compound & space group & method & remark & predicted band gap [eV] \\
\hline
Al6P2WO9 & P321, No. 150 & ML-HSE06 & - & 2.1 \\
CaAs2I3Cl2 & I4/m, No. 87 & ML-DD-RSH-CAM & - & 2.2 \\
Li2InBTe4 & Pc, No. 7 & ML-HSE06 & - & 2.2 \\
LaHfNbW2MoS10 & P2_1/m, No. 11 & ML-HSE06 & - & 1.2 \\
Al3GaSn2F18 & P2_1, No. 4 & ML-HSE06 & - & 5.2 \\
BaCdAsF & R-3m & ML-HSE06 & - & 1.5 \\
Ba4V2Cd9Ga2Ni2 & C2/c & ML-HSE06 & - & 0.0 \\
TeS2 & P2 & ML-HSE06 & - & 1.8 \\
MgCdTe2 & Cm, No. 8 & ML-HSE06 & - & 2.4 \\
Cs4PH & C222_1, No. 20 & ML-GW (G₀W₀@r²SCAN) & - & 1.7 \\
BaAu3GaS4 & Pna21 & ML-HSEsol & - & 2.7 \\
NaTa3O8 & Ibam & ML-HSE06 & - & 4.4 \\
ScGeSe3 & P21/m & ML-HSE06 & - & 0.0 \\
NaCa3GeSe3 & I-43m, No. 217 & ML-DD-r²SCANH with spin-orbit coupling & - & 2.4 \\
TmScRh2Te2 & P21/m & ML-HSE06 & 4f levels left out & 0.0 \\
CaSiGe2O5 & Pmmn, No. 59 & ML-G0W0 with spin-orbit coupling & - & 4.6 \\
Y7ScGa12Ru4 & I-42d, No. 122 & ML-HSE06 & - & 0.0 \\
LaBS3O12 & C2/c & ML-HSE06 & - & 7.4 \\
Sr2LaCoO5 & Fmmm, No. 69 & ML-HSE06 & - & 2.8 \\
InWN3 & Pnma, No. 62 & ML-HSE06 & - & 2.4 \\
H2PbGa2O6 & Cmcm, No. 63 & ML-HSE06 with spin-orbit coupling & - & 2.6 \\
Bi2MnTiO6 & P2_1/c, No. 14 & ML-HSE06 & - & 2.9 \\
GdUZr6O16 & I-4m2 & ML-HSE06 & - & 2.9 \\
CsGaTeS & C2/c, No. 15 & ML-HSE06 & - & 2.9 \\